ML estimates.

amorphous (Te0.83Ti0.17)O2 by ML-r²SCAN (remark: a learned potential made the glass) → ΔE_form -1.64 eV atom⁻¹
monoclinic Na2CaPuSe4 (P2/m) by ML-r²SCAN → electron band mass 9.2 m_0